ML estimates (not calculations).

crystal & space group & case & theory & electron work function [eV] \\
\hline
InZrIrGa(11-21) surface & No. 147 & - & ML-r2SCAN & 4.15 \\
La2Ni4Sc3(0 2 1) surface & No. 64 & - & ML-r2SCAN & 2.73 \\
Hf2Sn2MoRh4 & Pmm2 & (100) surface & ML-r2SCAN & 4.28 \\
Fe14GaSi(0 1 0) surface & No. 36 & - & ML-r2SCAN & 4.59 \\
MnIr5 & C2/m & (310) surface & ML-r2SCAN & 5.24 \\
Co2Se & Cmcm & (021) surface & ML-r2SCAN+rVV10 & 4.76 \\
La2TaC2N & P-3m1 & (10-10) surface & ML-r2SCAN & 2.12 \\
PdRuSi2Te2(0 1 0) surface & No. 14 & - & ML-r2SCAN+rVV10 & 4.84 \\
Ta6W7InSb2(0 0 1) surface & No. 123 & - & ML-r2SCAN & 4.05 \\
BaEuGaSi3 & Fmmm & (012) surface & ML-r2SCAN & 3.33 \\
MoTc4Ga3(1 0 1) surface & No. 140 & - & ML-r2SCAN & 4.61 \\
BaAu2As2(1 1 1) surface & No. 11 & - & ML-r2SCAN & 3.89 \\